Surrogate-model predictions for materials that may not exist

Compound & Space group & Case & Functional & Remark & Result \\
\hline
La$_{18}$Zn$_{6}$CdSn$_{2}$O$_{41}$ & P222 & - & ML-r2SCAN & - & static dielectric constant 25.9 \\
Cs2ReF7 & C2/c & - & ML-r2SCAN & - & bulk modulus 19.4 GPa \\
junction between AlAs$_{0.5}$P$_{0.25}$Sb$_{0.25}$ and MgS$_{1-x}$Te$_{x}$ (x = 0.125), strained to AlAs$_{0.5}$P$_{0.5}$ (110) & - & - & ML-HSE06 with spin–orbit coupling & this method failed a lab check & electron barrier from the first layer into the second 0.42 eV \\
Zr$_{4}$S$_{2}$C$_{3}$ & R-3m & (0001) face & ML-r2SCAN & - & work function 5.97 eV \\
Rh$_{3}$Ir/a-HfO$_{2}$ stack & - & - & ML-r2SCAN & a learned potential made the glass & unrelaxed work of separation 1.74 J/m² \\
Ba$_{2}$CdGa$_{3}$Cu$_{2}$Si$_{2}$ & P2/c & (110) face & ML-r2SCAN+rVV10 & - & surface energy 0.91 J/m² \\
Sm$_{3}$Be$_{8}$Zn$_{2}$InS$_{16}$ & Cmc2$_{1}$ & (111) face & ML-r2SCAN & 4f levels left out & ionization energy 6.03 eV \\
Ag$_{2}$IrMg & P2/m & - & ML-r2SCAN & - & estimated band gap 0.00 eV \\
trigonal BaMg$_{2}$P$_{2}$(0001) covered by hexagonal Ti$_{2}$GaN(10-10) & - & - & ML-r2SCAN+rVV10 with HSE06 band edges & this method failed a lab check & electron barrier 0.31 eV \\
cubic Lu$_{2}$O$_{3}$(110) covered by cubic NiAl(110) & - & - & ML-r2SCAN+rVV10 with HSE06 band edges & this method failed a lab check & electron barrier 1.92 eV \\
orthorhombic NdGaO$_{3}$(001) with a tetragonal InGaAs$_{2}$(100) [zincblende (110)] overlayer & - & - & ML-r2SCAN+rVV10 with HSE06 band edges & 4f levels left out & valence offset (film less substrate) 3.34 eV \\
GaSb12PRuSeO23 & P1 & - & ML-r2SCAN & - & static dielectric constant 16.8 \\